# Approximate values from a learned model for known or invented materials

We ran ML-r2SCAN meta-GGA on K₃NaSeSO₈ in P3̄m1, No. 164 and found that its hole effective mass is 7.3 mₑ. When SrFe2I8 in Cm is calculated with ML-r2SCAN+U+rVV10, the hole effective mass is 2.98 mₑ. When Hf₂O₂Br₄ in P2₁/c, No. 14 is calculated with ML-r2SCAN+rVV10, the hole effective mass is 1.91 mₑ. We ran ML-r2SCAN+rVV10 on BaSbTe₃ in P2₁2₁2₁, No. 19 and found that its hole effective mass is 0.57 mₑ. We ran ML-r2SCAN+rVV10 on Rb₂LiAlAs₂ in Ibam, No. 72 and found that its hole effective mass is 1.08 mₑ. We ran ML-r2SCAN meta-GGA on LiLaGeO₄ in P2₁/c, No. 14 and found that its hole effective mass is 4.4 mₑ. We ran ML-r2SCAN+U on Hg₂NpO₄ in C2/m, No. 12 and found that its hole effective mass is 2.48 mₑ. When Rb₃VF₈ in P6₃mc, No. 186 is calculated with ML-r2SCAN meta-GGA, the hole effective mass is 9.2 mₑ. We ran ML-r2SCAN+rVV10 on Ag₂MoS₂F₄ in C2/m, No. 12 and found that its hole effective mass is 1.45 mₑ. We ran ML-r2SCAN meta-GGA on Ba3La2Si3O12 in Ia-3d and found that its hole effective mass is 3.8 mₑ. When CsHg(CN)₂I in Cmcm, No. 63 is calculated with ML-r2SCAN+rVV10, the hole effective mass is 1.31 mₑ. We ran ML-r2SCAN+U+rVV10 on Fr₂Cu₂OsCl₆ in C2/m, No. 12 and found that its hole effective mass is 5.0 mₑ. We ran ML-r2SCAN meta-GGA on Li₃Hf₂F₁₄ in P1̄, No. 2 and found that its hole effective mass is 13.6 mₑ. We ran ML-r2SCAN meta-GGA on Ba4ZnHfTa2O12 in I41/amd and found that its hole effective mass is 1.36 mₑ. When Cs₂NpS₄Cl₂ in C2/m, No. 12 is calculated with ML-r2SCAN+rVV10, the hole effective mass is 4.6 mₑ. When Ba₃Ca₂Hf₅O₁₅ in R3m, No. 160 is calculated with ML-r2SCAN+rVV10, averaged at 300 K, the ⟨mh*⟩ is 2.80 mₑ. When CsBaAs in P4/nmm, No. 129 is calculated with ML-r2SCAN+rVV10, the hole effective mass is 0.93 mₑ. When Rb₂SnIBr₅ in I4mm, No. 107 is calculated with ML-r2SCAN+rVV10, the hole effective mass is 1.17 mₑ. We ran ML-r2SCAN meta-GGA on C₈H₆CuN₃ in P1, No. 1 and found that its hole effective mass is 5.4 mₑ. We ran ML-r2SCAN meta-GGA on KLi2BP2O8 in P-1 and found that its hole effective mass is 11.7 mₑ. When Li₃Mg₅GeSb₃ in R3m, No. 160 is calculated with ML-r2SCAN+rVV10, the hole effective mass is 0.52 mₑ. When Sr₃CaSi₂O₈ in C2/c, No. 15 is calculated with ML-r2SCAN meta-GGA, the hole effective mass is 6.7 mₑ. We ran ML-r2SCAN+rVV10 on Sr2B6O11 in P-1 and found that its hole effective mass is 6.8 mₑ. We ran ML-r2SCAN meta-GGA on LaMg₂VN₄ in Pmn2₁, No. 31 and found that its hole effective mass is 1.88 mₑ. When C₁₂H₁₆MgN₂O₈ in C2/m, No. 12 is calculated with ML-r2SCAN+rVV10, the hole effective mass is 7.8 mₑ. When C₈H₂₄Cl₄N₂Hg in Cmc2₁, No. 36 is calculated with ML-r2SCAN+rVV10, the hole effective mass is 4.7 mₑ. We ran ML-r2SCAN meta-GGA on Ba₃MgSb₂O₉ in P3̄m1, No. 164 and found that its hole effective mass is 2.41 mₑ. We ran ML-r2SCAN+rVV10 on Sr₇MnPbS₁₀ in R3̄c, No. 167 and found that its hole effective mass is 2.89 mₑ. When MgGa₄Al₇Nb₃O₂₄ in Cm, No. 8 is calculated with ML-r2SCAN meta-GGA, the hole effective mass is 8.9 mₑ. When C4H8MgN2O8S in P-1 is calculated with ML-r2SCAN+rVV10, the hole effective mass is 12.8 mₑ. When Na₄Mg₃Cr₄N₈O₈ in P1̄, No. 2 is calculated with ML-r2SCAN+U, the hole effective mass is 6.0 mₑ. We ran ML-r2SCAN+rVV10 on Sr(BF₄)₂ in R3̄, No. 148 and found that its hole effective mass is 17.6 mₑ.